Rough figures, taken from calculations and perturbed at random

crystal & space group & case & method & binding energy (positive if they attract) (between neutral defects) [eV] \\
\hline
diamond cubic Si & Fd-3m & In_Si-Co_i pair & approximate HSE06 & 1.36 \\